BaMo(BO3)2 (R-3); ML-DFT-HSE06; electronic permittivity: 3.5
PbTiTeO6 (P-31c); ML-DFT-HSE06; electronic permittivity: 4.4
NaSrCoIO$_9$ (P2$_1$); ML-DFT-r2SCAN; electronic permittivity: 4.2
ZrTiCo$_2$Sb$_2$ (Pm); ML-DFT-r2SCAN; electronic permittivity: 19